According to ML-r2SCAN, Sc2RuCuSb2 (P3m1, No. 156) has a Poisson ratio (ν) of 0.304. According to ML-r2SCAN+rVV10, NiSn2Te4 (Fdd2, No. 43) has a Poisson ratio (ν) of 0.300.